{"formula": "Ba₀.₅Ca₀.₅HfO₃/LaScO₃ interface on a (001) PbSnO₃ substrate", "xc": "an ML model of a dielectric-dependent hybrid + SOC", "remark": "this method failed a lab check", "electron barrier from the first layer into the second [eV]": 0.7}
{"formula": "PbZr₀.₂₅Hf₀.₇₅O₃/Ba₀.₅Ca₀.₅Zr₀.₂₅Hf₀.₇₅O₃ interface on a (001) SrSnO₃ substrate", "xc": "an ML model of a dielectric-dependent hybrid + SOC", "remark": "this method failed a lab check", "electron barrier from the first layer into the second [eV]": 1.4}
{"formula": "β-Al1.25In0.5Ga0.25O3/β-AlIn0.5Ga0.5O3 on β-AlScO3(010)", "xc": "an ML model of a dielectric-dependent hybrid + SOC", "remark": "this method failed a lab check", "electron barrier from the first layer into the second [eV]": -0.4}
{"formula": "PbHf₀.₂₅Ti₀.₇₅O₃/LaAl₀.₂₅Sc₀.₇₅O₃ interface on a (001) KTaO₃ substrate", "xc": "an ML model of a dielectric-dependent hybrid + SOC", "remark": "this method failed a lab check", "electron barrier from the first layer into the second [eV]": 2.9}
{"formula": "β-Al₁.₂₅In₀.₅Ga₀.₂₅O₃/β-Al₀.₇₅In₀.₂₅GaO₃ interface on a (010) β-Al₀.₅Ga₁.₅O₃ substrate", "xc": "an ML model of a dielectric-dependent hybrid + SOC", "remark": "this method failed a lab check", "electron barrier from the first layer into the second [eV]": 0.2}
{"formula": "NaTaO₃/NaSbO₃ interface on a (001) AgNbO₃ substrate", "xc": "an ML model of a dielectric-dependent hybrid + SOC", "remark": "this method failed a lab check", "electron barrier from the first layer into the second [eV]": -1.6}
{"formula": "β-Al₀.₂₅In₀.₂₅Ga₁.₅O₃/β-Al₀.₇₅Ga₁.₂₅O₃ interface on a (010) β-Al₀.₅In₀.₂₅Ga₁.₂₅O₃ substrate", "xc": "an ML model of a dielectric-dependent hybrid + SOC", "remark": "this method failed a lab check", "electron barrier from the first layer into the second [eV]": 0.8}
{"formula": "β-Ga₂O₃/β-Al₁.₅Ga₀.₅O₃ interface on a (001) β-Al₀.₅In₀.₅GaO₃ substrate", "xc": "an ML model of a dielectric-dependent hybrid + SOC", "remark": "this method failed a lab check", "electron barrier from the first layer into the second [eV]": 1.2}